CuTb2Ge4O12 in No. 2, (10-1) slab, from the bulk band edges
functional: ML-r2SCAN
remark: 4f levels left out
CBM depth below vacuum: 4.74 eV

Pt2Rb3Br9 in No. 194, (10-11) slab, from the bulk band edges
functional: ML-r2SCAN+rVV10
CBM depth below vacuum: 4.81 eV

ZnI2 in P-3m1, (01-11) surface, from the bulk band edges
functional: ML-HSE06
CBM depth below vacuum: 3.72 eV

ReBaRb2B2Cl3O7 in No. 1, (010) slab, from the bulk band edges
functional: ML-HSE06
CBM depth below vacuum: 3.47 eV

BaTe in No. 186, (11-20) slab, from the bulk band edges
functional: ML-HSE06
CBM depth below vacuum: 2.12 eV

CdBeSi2P4 in No. 82, (100) slab, from the bulk band edges
functional: ML-HSE06
CBM depth below vacuum: 3.85 eV

Y4Zr3O12 in P-1, (010) surface, from the bulk band edges
functional: ML-r2SCAN
CBM depth below vacuum: 2.04 eV

Ba2Sb2O2Te3 in P31m, (2-1-13) surface, from the bulk band edges
functional: ML-r2SCAN+rVV10
CBM depth below vacuum: 3.35 eV

ZnMg2Te3 in No. 9, (010) slab, from the bulk band edges
functional: ML-HSE06
CBM depth below vacuum: 3.15 eV

HgAg2GeO3Se in No. 8, (010) slab, from the bulk band edges
functional: ML-r2SCAN+rVV10
CBM depth below vacuum: 5.83 eV

Mn3Ge2O8 in No. 14, (10-1) slab, from the bulk band edges
functional: ML-r2SCAN+U
CBM depth below vacuum: 4.86 eV

URbO3F in No. 11, (001) slab, from the bulk band edges
functional: ML-r2SCAN
CBM depth below vacuum: 3.95 eV